Rough figures, taken from calculations and perturbed at random

- monoclinic HfO2 [P21/c], Lu on Hf's site next to Si on Hf's site: approximate hybrid DFT (HSE06) (remark: some electrons of Lu_Hf–Si_Hf(-2) may be the host's own) pair binding energy (energy cost of separating the pair) for Lu_Hf′ + Si_Hf′ → (Lu_Hf–Si_Hf)′′ 0.05 eV
- wurtzite aluminum nitride, oxygen–nitrogen defect pair (O_N–N_i): approximate hybrid DFT (HSE06) pair binding energy (energy cost of separating the pair) for neutral defects 4 eV
- HZO [Pc], silicon–silicon defect pair (SiHf–SiHf), chemically ordered alloy: approximate hybrid DFT (HSE06) pair binding energy (energy cost of separating the pair) for Si_Hf× + Si_Hf× → (Si_Hf–Si_Hf)× 0.8 eV
- diamond cubic silicon [Fd-3m], sulfur-vacancy complex (SSi–VSi): approximate hybrid DFT (HSE06) pair binding energy (energy cost of separating the pair) for S_Si• + Vac_Si′ → (S_Si–Vac_Si)× 2.84 eV
- wurtzite GaN [P63mc], Fe on Ga's site next to interstitial F: approximate hybrid DFT (HSE06) (remark: Fe_Ga–F_i can rearrange into a lower defect; F_i can rearrange into a lower defect) pair binding energy (energy cost of separating the pair) for Fe_Ga× + F_i′ → (Fe_Ga–F_i)′ 0.82 eV
- alumina [C2/m], platinum interstitial migration, θ-phase, q=0: approximate DFT (r2SCAN) barrier to migration in the [0 1 0] direction 0.29 eV
- α-quartz silica [P3221], carbon–potassium defect pair (C_O–K_i): approximate hybrid DFT (HSE06) (remark: C_O–K_i(+3) may not be converged; C_O–K_i(+2) may not be converged; the host may rearrange around C_O–K_i(+3)) transition level ε(3+/2+) measured from the VBM 0.77 eV
- 4H-SiC [P63mc], B on C's site next to Sc on Si's site: approximate hybrid DFT (HSE06) (remark: B_C–Sc_Si can rearrange into a lower defect) pair binding energy (energy cost of separating the pair) for B_C′ + Sc_Si′ → (B_C–Sc_Si)′′ -1.3 eV
- monoclinic zirconia, lanthanum–hydrogen defect pair (La_Zr–H_i): approximate hybrid DFT (HSE06) pair binding energy (energy cost of separating the pair) for La_Zr′ + H_i′ → (La_Zr–H_i)′′ -0.39 eV
- 2H-molybdenum disulfide [P63/mmc], chlorine–phosphorus defect pair (ClS–PS): approximate hybrid DFT (HSE06) transition level ε(0/−) measured from the VBM 0.88 eV